Machine-learning estimates:

ML-r²SCAN predicts that Sr2CuScO4 [P4/mmm] has a static relative permittivity of 17.4.
ML-r²SCAN predicts that ZrZn in contact with zinc oxide (000$\bar{1}$) has a specific interfacial energy of -2.68 J m⁻².
ML-r2SCAN+rVV10 predicts that the (010) surface plane of RuAuP$_6$ [No. 12] has a surface formation energy of 1.05 J m⁻².
ML-HSE06 predicts that Mg$_{12}$Zn$_3$NiTe$_{16}$ [No. 217] has a predicted bandgap energy of 2.00 eV.
an ML model of the study of adsorption in HSE06 (starting from r2SCAN's structures) predicts that the (012) surface plane of Ba$_2$PdP [No. 11] has an energy of hydrogen adsorption with the Heyd–Scuseria–Ernzerhof (HSE06) functional of -0.62 eV.
ML-r2SCAN with HSE06 band edges predicts that the point defect $\mathrm{Li_{Zn}}$ in zinc gallate (ZnGa$_2$O$_4$) [No. 74] (defect formation energy minimized over growth conditions) (remark: further charges may be stable) has an E$_{form}$ (E$_F$ at midgap) of 0.88 eV.
ML-r2SCAN+rVV10 gives CsRbTiS$_3$ [No. 12] an average electron effective mass of 3.9 mₑ.
ML-r²SCAN predicts that the (101) surface plane of LaW$_4$Ga$_8$ [No. 139] has a work function φ of 4.02 eV.